Machine-learning estimates, not calculations

{"compound": "4H-SiC", "system": "Ca on the Si site paired with a Si vacancy in the -2 charge state", "method": "ML-predicted r2SCAN", "migration barrier [eV]": 3.87}